scandium monosilicide (111)/CaCd2As2 (10-11) was studied in ML-r²SCAN+rVV10 with HSE06 band edges (remark: this method failed a lab check), where its n-type SBH equals 0.5 eV.
ZrVSi on 4H-SiC(0001) was studied in ML-r2SCAN, where its areal energy density of the interface equals 1.8 J/m^2.
Within ML-r²SCAN with HSE06 band edges, the Zn_Y defect in yttrium molybdenum oxide (Y2Mo3O12) [Pba2] (in the growth regime where the defect forms most readily) (remark: further charges may be stable) is found to have a defect formation energy with E_F halfway between the VBM and CBM of 1.5 eV.
sodium strontium plutonium oxide (NaSr2PuO6) [P21/c] was studied in ML-r²SCAN+U, where its effective mass of electrons equals 28 m_0.